Within ML-DFT (r2SCAN), the (1 1 0) facet of orthorhombic ZrNa2O3 (Cmcm) is found to have a specific surface energy of 0.68 J/m^2.
The (1 0 1) facet of tetragonal Ir3Ga (I4/mmm) was studied in ML-DFT (r2SCAN), where its specific surface energy equals 2.24 J/m^2.
The (1 1 0) facet of triclinic Ga16Tl15NaSe24S8 (P1) was studied in ML-DFT (r2SCAN), where its specific surface energy equals 0.25 J/m^2.
The (1 2 0) facet of orthorhombic SnSc2O5 (Amm2) was studied in ML-DFT (r2SCAN), where its specific surface energy equals 1.12 J/m^2.